ML estimates for possibly hypothetical materials.

Formula, Theory, Remark, Static dielectric constant
amorphous 80Y2O3–20Ta2O5 (mol%), ML-r2SCAN, a learned potential made the glass, 19.6
amorphous 46ZrO2–21SiO2–21SrO–12BaO (mol%), ML-r2SCAN, a learned potential made the glass, 14.7
amorphous Si87N9H4 (2.344 g/cm3), ML-r2SCAN, a learned potential made the glass, 16.5
amorphous 60SnO2–24ZnO–16GeO2 (mol%), ML-r2SCAN, a learned potential made the glass, 13.7
amorphous Al13Si6Se48As33, ML-r2SCAN, a learned potential made the glass, 10.3
amorphous Si39C55Y6 at 2.535 g/cm³, ML-r2SCAN, a learned potential made the glass, 12.6
amorphous 56.4SnO2–22.7Ta2O5–20.9HfO2 (mol%), ML-r2SCAN, a learned potential made the glass, 16.3
amorphous 91.9SnO2–8.1Nb2O5 (mol%), ML-r2SCAN, a learned potential made the glass, 15.6